## a-As$_{22}$Se$_{41}$S$_{37}$
ML-r2SCAN+rVV10 results
remark: a learned potential made the glass
E-modulus: 12.2 GPa

## amorphous 69.6WO$_{3}$·10.5Al$_{2}$O$_{3}$·19.9SnO$_{2}$
ML-r2SCAN+rVV10 results
remark: a learned potential made the glass
E-modulus: 47.9 GPa

## amorphous 74.2HfO$_{2}$·17Al$_{2}$O$_{3}$·8.8La$_{2}$O$_{3}$
ML-r2SCAN+rVV10 results
remark: a learned potential made the glass
E-modulus: 135 GPa

## amorphous 81.9B$_{2}$O$_{3}$·8.6La$_{2}$O$_{3}$·9.5CaO
ML-r2SCAN+rVV10 results
remark: a learned potential made the glass
E-modulus: 49.8 GPa

## a-Hf$_{0.58}$Si$_{0.42}$O$_{0.152}$N$_{1.232}$
ML-r2SCAN+rVV10 results
remark: a learned potential made the glass
E-modulus: 185 GPa

## amorphous Si37Pt36Al27 oxide
ML-r2SCAN+rVV10 results
remark: a learned potential made the glass
E-modulus: 73 GPa

## amorphous 43.9B$_{2}$O$_{3}$·56.1GeO$_{2}$
ML-r2SCAN+rVV10 results
remark: a learned potential made the glass
E-modulus: 32.2 GPa

## Fe$_{92}$Ni$_{3}$B$_{5}$ metallic glass
ML-r²SCAN results
remark: a learned potential made the glass; the modulus is about 15% above a fully relaxed glass's
E-modulus: 148 GPa

## a-La$_{0.46}$Si$_{0.46}$Y$_{0.08}$O$_{0.548}$N$_{0.788}$
ML-r2SCAN+rVV10 results
remark: a learned potential made the glass
E-modulus: 103 GPa

## amorphous 61.6BaO·16.3La$_{2}$O$_{3}$·22.1TiO$_{2}$
ML-r2SCAN+rVV10 results
remark: a learned potential made the glass
E-modulus: 51.3 GPa

## Fe$_{61}$Al$_{39}$ metallic glass
ML-r²SCAN results
remark: a learned potential made the glass; the modulus is about 15% above a fully relaxed glass's
E-modulus: 136 GPa

## amorphous Ta49Bi31Se20 oxide
ML-r2SCAN+rVV10 results
remark: a learned potential made the glass
E-modulus: 63 GPa

## a-Cu$_{75}$P$_{16}$Se$_{9}$
ML-r²SCAN results
remark: a learned potential made the glass; the modulus is about 15% above a fully relaxed glass's
E-modulus: 71 GPa

## amorphous 85Al$_{2}$O$_{3}$·15P$_{2}$O$_{5}$
ML-r2SCAN+rVV10 results
remark: a learned potential made the glass
E-modulus: 134 GPa

## Fe$_{53}$Ta$_{33}$Ga$_{6}$P$_{8}$ metallic glass
ML-r²SCAN results
remark: a learned potential made the glass; the modulus is about 15% above a fully relaxed glass's
E-modulus: 152 GPa

## Co$_{65}$Ta$_{9}$Si$_{9}$P$_{17}$ metallic glass
ML-r²SCAN results
remark: a learned potential made the glass; the modulus is about 15% above a fully relaxed glass's
E-modulus: 181 GPa

## amorphous 55.1Al$_{2}$O$_{3}$·30.5CaO·14.4B$_{2}$O$_{3}$
ML-r2SCAN+rVV10 results
remark: a learned potential made the glass
E-modulus: 103 GPa

## amorphous 62.1HfO$_{2}$·24.1Ta$_{2}$O$_{5}$·13.8Nb$_{2}$O$_{5}$
ML-r2SCAN+rVV10 results
remark: a learned potential made the glass
E-modulus: 108 GPa

## a-As$_{21}$Sb$_{14}$Te$_{6}$S$_{59}$
ML-r2SCAN+rVV10 results
remark: a learned potential made the glass
E-modulus: 16.8 GPa

## Fe$_{55}$Co$_{21}$B$_{24}$ metallic glass
ML-r²SCAN results
remark: a learned potential made the glass; the modulus is about 15% above a fully relaxed glass's
E-modulus: 188 GPa

## amorphous 30.7Al$_{2}$O$_{3}$·44.4SnO$_{2}$·24.8ZnO
ML-r2SCAN+rVV10 results
remark: a learned potential made the glass
E-modulus: 137 GPa

## amorphous Si50Sc33Al17 oxide
ML-r2SCAN+rVV10 results
remark: a learned potential made the glass
E-modulus: 90 GPa

## amorphous Ti54Ca46
ML-r²SCAN results
remark: a learned potential made the glass; the modulus is about 15% above a fully relaxed glass's
E-modulus: 29.9 GPa

## amorphous Zr52Ta23As13Te12 oxide
ML-r2SCAN+rVV10 results
remark: a learned potential made the glass
E-modulus: 96 GPa